Machine-learning estimates, not calculations

TaNi<sub>3</sub> (100) (Pmmn) on top of RuP<sub>2</sub> (001) (Pnnm) / ML-estimated r²SCAN+rVV10 (remark: this method failed a lab check: work of separation) / work of interfacial separation 3.79 J/m2